ML estimates for materials that may not exist:

amorphous Co53Ti23Ba24 by ML-DFT (r2SCAN) (remark: a learned potential made the glass) → mass density (ρ) 5.68 g/cm^3